Within ML-DFT (r2SCAN), Rb2Hf2AsPS2 (space group I41md) is found to have an electronic permittivity by r2SCAN of 8.4. Within ML-DFT (r2SCAN), Y$_3$AsSe$_3$ (space group I4$_1$32) is found to have an electronic permittivity by r2SCAN of 7.94. Within ML-r2SCAN and HSE06, Cu3Re2TcB7ClO19 (space group No. 2) is found to have an electronic permittivity of 3.95. Within ML-r2SCAN+U and HSE06, Mg$_6$Ni$_5$O$_{15}$ (space group P2$_1$) is found to have an electronic permittivity of 5.37. Sc$_4$Ti$_3$O$_{12}$ (space group R$\bar{3}$) was studied in ML-r2SCAN and HSE06, where its electronic permittivity equals 5.07. Within ML-r2SCAN and HSE06, Sr$_4$AgTa$_3$O$_{12}$ (space group P2$_1$/c) is found to have an electronic permittivity of 4.09. RbYZnTe$_3$ (space group Cmcm) was studied in ML-r2SCAN and r2SCAN+rVV10, where its electronic permittivity equals 6.16. Ca$_3$P$_6$O$_6$N$_8$ (space group P$\bar{3}$) was studied in ML-DFT (r2SCAN), where its electronic permittivity equals 3.54.